Predictions of a model fitted to DFT for known or invented materials (not first-principles results):

[ML-r2SCAN] amorphous As51Sc23Y14Al12 oxide (remark: a learned potential made the glass): predicted band gap (tail states included) = 3.77 eV
[ML-r²SCAN+rVV10 with HSE06 band edges] R3m MoS2(0001) on Ibam SiSe2(100): valence band offset Ev(film) − Ev(substrate) = 0.66 eV
[ML-r2SCAN] Ca11Al2In3Ir3Au3 [Cmmm]: plasma frequency ωp = 2.93 eV
[ML-r2SCAN] tetragonal WCr2O6(100) surface [P4_2/mnm, tetragonal]: valence band maximum below the vacuum level = 6.61 eV
[ML-r²SCAN with HSE06's shift] amorphous P8Te92 (remark: a learned potential made the glass; this method failed a lab check): predicted band gap energy by the Tauc method = 0.45 eV
[ML-HSE06+SOC] junction between GaSb and InGaP (In content 50%), strained to Zn0.5625Cd0.4375Se (001) (remark: this method failed a lab check): valence band offset Ev(first layer) − Ev(second layer) = 1.20 eV
[ML-DD-RSH-CAM] orthorhombic ZnCdS2 [Pmc2_1, orthorhombic], Zn antisite on the S site (remark: further charges may be stable): trap level Et − Ev (0/1+) = 2.48 eV
[ML-r2SCAN] amorphous As21Ga15Ge16Se48 (remark: a learned potential made the glass): static relative permittivity = 13.5
[ML-r²SCAN+rVV10] orthorhombic Au3OsCs2Cl4(001) surface [Cmmm, orthorhombic]: E_vac − EF = 4.18 eV
[ML-r2SCAN] cubic Ba15AlN16 [Im-3m, cubic]: bulk modulus = 57 GPa
[ML-r2SCAN] orthorhombic Cd2RhSr(010) surface [Cmcm, orthorhombic]: E_vac − EF = 2.40 eV
[ML-r2SCAN] CsInSiO4 [P-1]: bulk modulus = 37.8 GPa
[ML-r²SCAN+U] tetragonal Tl2BiCaO8 [I-4m2, tetragonal]: plasma frequency ωp = 1.68 eV
[an ML model of a dielectric-dependent hybrid+SOC] junction between β-(Al0.375Ga0.625)2O3 and β-Al0.5In0.25Ga1.25O3, strained to β-Al0.75Ga1.25O3 (010) (remark: this method failed a lab check): valence band offset Ev(first layer) − Ev(second layer) = -0.11 eV
[ML-r2SCAN] hexagonal terbium manganite(11-20) surface [P6_3cm, hexagonal] (remark: 4f levels left out): valence band maximum below the vacuum level = 4.95 eV
[ML-r2SCAN] ZnS(001) with an YNi3 overlayer: interfacial energy = -0.78 J/m^2
[ML-r²SCAN+rVV10 with HSE06 band edges] orthorhombic Ag2SiSe2Te [Cmc2_1, orthorhombic], Si antisite on the Ag site (remark: further charges may be stable): trap level Et − Ev (0/1+) = 1.02 eV
[ML-r2SCAN] Zr7N8 [P-3m1], (02-21) surface: surface energy = 1.71 J/m^2
[ML-r²SCAN with HSE06 band edges] α-Ga2O3(0001) with a Re overlayer (remark: this method failed a lab check): φBn = 0.83 eV
[ML-r2SCAN] Ta3Tc [P4/mmm], neutral Tc vacancy, Tc-rich: formation energy = 3.66 eV
[an ML model of the study of a defect (r²SCAN, against HSE06's band edges)] NaTaO3 [Pnma], interstitial Mg (remark: further charges may be stable): formation energy of the defect with the Fermi level at mid-gap, under growth conditions that favour it = -1.35 eV
[ML-r²SCAN+rVV10] 1L-GaTe/TaSe2: ideal work of separation (unrelaxed) = 0.26 J/m^2
[ML-r2SCAN] triclinic VHfYSi2 [P-1, triclinic]: electrical resistivity at 300 K = 84 μΩ-cm
[ML-HSE06] ZnInGaO4 [R3m], Mg on In's site (remark: further charges may be stable): trap level Et − Ev (0/1+) = 0.18 eV
[ML-r2SCAN] amorphous Al54Si27Zr19 oxide (remark: a learned potential made the glass): static relative permittivity = 9.1
[ML-DD-RSH-CAM] triclinic ZnP8 [P-1, triclinic], Te incorporated on the P sublattice (remark: further charges may be stable): trap level Et − Ev (0/1+) = 1.07 eV
[ML-r²SCAN with HSE06 band edges] cubic indium(III) arsenide [F-43m, cubic], interstitial F atom, under the most favorable growth conditions for the defect (remark: further charges may be stable): ΔHf (EF = E_VBM + Eg/2) = 0.84 eV
[ML-HSE06] Be6InCl3F12 [R-3m]: predicted Eg = 4.84 eV
[an ML model of a learned potential] amorphous As22Ga11Ge21Se7Te39: density ρ = 5.09 g/cm3
[an ML model of a dielectric-dependent hybrid+SOC] junction between Ba0.5Pb0.5HfO3 and SrHfO3, strained to PrScO3 (001) (remark: this method failed a lab check): conduction band offset Ec(second layer) − Ec(first layer) = 1.35 eV
[ML-r²SCAN+rVV10] amorphous Si0.44Y0.34Al0.22O1.72 (remark: a learned potential made the glass): modulus of elasticity = 96 GPa
[ML-r2SCAN] orthorhombic FeIn4LuB6(010) surface [Pbam, orthorhombic]: surface energy = 0.48 J/m^2